Estimated by a model fitted to DFT

Crystal	Space group	Case	Method	Remark	Result
corundum (Al2O3)	-	pair made of a Cu interstitial defect and Al-site Ti	ML-estimated DFT-HSE06	shallow levels aren't counted	(0/2−) transition level above the valence band 7.6 eV
monoclinic ZrO2	P21/c	Ag on Zr's site next to S on O's site	surrogate DFT-HSE06	-	pairing energy for neutral pair from neutral constituents (positive = bound) 3.71 eV
anatase TiO2	I41/amd	interstitial Mo diffusion, q = +3	surrogate DFT-r2SCAN	-	migration barrier 1.46 eV
monoclinic HfO2	-	pair made of a C interstitial defect and Hf-site Ta	surrogate DFT-HSE06	shallow levels aren't counted	(+/−) transition level above the valence band 3.22 eV
α-quartz SiO2	P3221	pair made of a C interstitial defect and an O vacancy	estimated DFT-HSE06	shallow levels aren't counted	(3+/2+) triple donor level above the valence band 0.09 eV
diamond-cubic Ge	-	pair made of a substitutional Mg impurity and a substitutional H impurity	estimated DFT-HSE06	-	pairing energy for EF at the CBM (positive = bound) -1.19 eV
diamond cubic Si	Fd-3m	pair made of a vanadium interstitial defect and a Ni interstitial defect	estimated DFT-HSE06	shallow levels aren't counted	(2+/+) double donor level below the conduction band 0.85 eV
wurtzite AlN	P63mc	As on Al's site next to B on Al's site	ML-DFT-HSE06	shallow levels aren't counted	(0/2−) transition level below the conduction band 0.7 eV
wurtzite GaN	-	pair made of Ga-site Y and Ga-site Mg	ML-DFT-HSE06	-	pairing energy for neutral pair from neutral constituents (positive = bound) 0.08 eV
HfZrO4	Pc	pair made of a Li interstitial defect and O-site Br, ordered alloy	surrogate DFT-HSE06	shallow levels aren't counted	(0/2−) transition level above the valence band 5.24 eV
zinc-blende GaAs	-	pair made of Ga-site Ca and As-site C	ML-predicted DFT-HSE06	-	pairing energy for neutral pair from neutral constituents (positive = bound) -0.04 eV
wurtzite ZnO	P63mc	Ag on Zn's site next to Cu on Zn's site	estimated DFT-HSE06	-	pairing energy for neutral pair from neutral constituents (positive = bound) 0.26 eV
β-Ga2O3	C2/m	Be on Ga's site next to interstitial vanadium (V, which isn't a vacancy)	ML-estimated DFT-HSE06	-	pairing energy for Be_Ga^- + vanadium_i^3+ ⇌ (Be_Ga–vanadium_i)^2+ (positive = bound) 2.33 eV
InGaZnO4	P2/m	pair made of an O vacancy and Zn-site Sn, ordered alloy	estimated DFT-HSE06	-	pairing energy for Sn_Zn^2+ + V_O^2+ ⇌ (Sn_Zn–V_O)^4+ (positive = bound) -1.74 eV
Si2N2O	Cmc21	pair made of Si-site Hf and O-site Cl	ML-DFT-HSE06	-	pairing energy for EF at the CBM (positive = bound) 0.03 eV
fluorite CaF2	-	pair made of a Li interstitial defect and F-site C	ML-DFT-HSE06	shallow levels aren't counted	(6+/4+) transition level above the valence band 3.04 eV
4H-SiC	-	pair made of C-site Bi and C-site B	ML-predicted DFT-HSE06	-	pairing energy for neutral pair from neutral constituents (positive = bound) 2.86 eV
zinc-blende SiGe	-	pair made of a Na interstitial defect and a Mn interstitial defect, ordered alloy	ML-DFT-HSE06	-	pairing energy for Mn_i^+ + Na_i^+ ⇌ (Mn_i–Na_i)^2+ (positive = bound) -0.02 eV
hexagonal BN	-	pair made of a N vacancy and a N antisite on the B site	ML-estimated DFT-HSE06	-	pairing energy for N_B^0 + V_N^0 ⇌ (N_B–V_N)^0 (positive = bound) 2.97 eV